Ca(001)/Y2SiO5(001) interface; ML-r²SCAN+rVV10 (remark: this method failed a lab check); W_sep 1.10 J m⁻²
tetragonal TaMn2AcO8 in I-4, #82; ML-r²SCAN+U; m_e* 5.7 m_e